ML-HSE06 hybrid DFT gives the (001) surface of SnNTe [C2/m] (from the bulk band edges) an ionization energy of 4.22 eV.